Estimates for ideal, clean interfaces

compound & functional & remark & work of separation [J/m²] \\
\hline
PtS$_2$(0001) covered by Ho(0001) & ML-estimated r2SCAN+rVV10 & this method failed a lab check: work of separation & 3.1 \\
Ccce AuSn4(001) on Fm-3m Ir(100) & ML-estimated r2SCAN+rVV10 & - & 3.5 \\
CaO$_2$(001) covered by KI(100) & ML-estimated r2SCAN+rVV10 & - & 0.3 \\
PtGe(101) covered by Nb$_2$GaC(10$\bar{1}$0) & ML-estimated r2SCAN+rVV10 & - & 2.2 \\
Rh(001) on W$_2$B(101) & ML-estimated r2SCAN+rVV10 & this method has passed no lab check, and failed one on pairs that react & 6 \\
RbDyO$_2$(10$\bar{1}$4) covered by CaMg$_2$As$_2$(10$\bar{1}$1) & ML-estimated r2SCAN+rVV10 & - & 0.8 \\
V(110) on β-gallia-structured Ga$_2$O$_3$(010) & ML-estimated r2SCAN+rVV10 & this method failed a lab check: a work of adhesion's change between two substrates & 3.9 \\
rhombohedral MoS$_2$(0001) covered by In(101) & ML-estimated r2SCAN+rVV10 & this method failed a lab check: work of separation & 0.5 \\
Pm-3m YPt3(110) on I-42d CdGeAs2(110) & ML-estimated r2SCAN+rVV10 & this method failed a lab check: work of separation & 3.1 \\
FeNi$_3$(111) covered by AuSn(0001) & ML-estimated r2SCAN+rVV10 & - & 2.8 \\
HfS$_2$(0001) covered by Yb(111) & ML-estimated r2SCAN+rVV10 & this method failed a lab check: work of separation & 1.8 \\
Fm-3m Ag(110) on I41md NbAs(001) & ML-estimated r2SCAN+rVV10 & - & 2.7 \\
P63/mmc Cr2AlC(0001) on R-3m Sr3V2O8(0001) & ML-estimated r2SCAN+rVV10 & this method failed a lab check: work of separation & 0.6 \\
YIr$_2$(100) covered by Ni$_2$Ge(100) & ML-estimated r2SCAN+rVV10 & - & 3.4 \\
RhF$_3$(10$\bar{1}$4) covered by Ge(110) & ML-estimated r2SCAN+rVV10 & - & 2.6 \\
LuS(100) covered by ScB$_{12}$(110) & ML-estimated r2SCAN+rVV10 & - & 2.7 \\
CrO$_2$(110) covered by Zn(0001) & ML-estimated r2SCAN+rVV10 & - & 1.4 \\
YPtSb(100) covered by Pd$_{13}$Te$_3$(100) & ML-estimated r2SCAN+rVV10 & this method failed a lab check: work of separation & 2.5 \\
ScB$_2$(10$\bar{1}$1) covered by YbHg(110) & ML-estimated r2SCAN+rVV10 & - & 2.2 \\
HgCdTe$_2$(100) [zincblende (110)] covered by CoGa(110) & ML-estimated r2SCAN+rVV10 & this method failed a lab check: work of separation & 1.2 \\
Pa-3 PdAs2(110) on C2/m Ni3Sn4(001) & ML-estimated r2SCAN+rVV10 & - & 1.7 \\
TiN(001) on HfSiO$_4$(100) & ML-estimated r2SCAN+rVV10 & this method failed a lab check: a work of adhesion's change between two substrates & 0.8 \\
RbSmS$_2$(10$\bar{1}$4) covered by PtSn$_2$(111) & ML-estimated r2SCAN+rVV10 & this method failed a lab check: work of separation & 0.6 \\
NdMg$_2$(100) covered by CuTe(001) & ML-estimated r2SCAN+rVV10 & - & 1.5 \\